These calculated values have been blurred a little, so none is exact.

Note that the approximate r²SCAN transition level above valence band (+1/0) for a Ta-on-Zr substitution in monoclinic O₂Zr (P2₁/c) is 4.42 eV.
Turning to the monoclinic Ga₂O₃(100)/tetragonal AgAlSe₂(101) interface, the approximate r2SCAN+rVV10 with HSE06 band edges conduction offset (film less substrate) amounts to about -0.4 eV.
The approximate r2SCAN+rVV10 with HSE06 band edges functional places the electron barrier for tetragonal TiAl(110)/tetragonal MgSiAs₂(101) (remark: this method failed a lab check: a barrier's change between two metals on one substrate) at about 0.53 eV.
Next is P for Ge in plane 3 (site 4, with 3 Ge and 1 Si as neighbours) at a contact of amorphous Ti0.50(Si,Ge)0.50 on Si0.5Ge0.5, sample 4, where approximate r2SCAN (VASP, relaxed, force limit: 0.01) puts the shift of the electron barrier at -0.4 eV.
With approximate HSE06, the binding energy (positive if they attract) (between neutral defects) for Al on Ga's site next to C on Ga's site in wurtzite GaN (P63mc) is 0.25 eV.
We report the approximate PBE0 binding energy (positive if they attract) (N_O(0) + H_i(+1) → N_O–H_i(+1)) for H at an interstitial site complexed with a N-on-O substitution in α-quartz O₂Si (P3₂21) as 1.0 eV.
The short answer is that the approximate r²SCAN metastable transition level above valence band (+2/+1) for F at an interstitial site complexed with a N-on-O substitution in bixbyite In₂O₃ (remark: N_O–F_i(+1) can rearrange into a lower defect; the host may rearrange around N_O–F_i(+1); N_O–F_i(+2) may not be converged; N_O–F_i can rearrange into a lower defect) is 0.0 eV.
